ML-r²SCAN+rVV10 with HSE06 band edges predicts that the cubic VN (100)/rhombohedral AgScO2 (01-12) contact (remark: this method failed a lab check) has a barrier height ΦBn of 1.0 eV.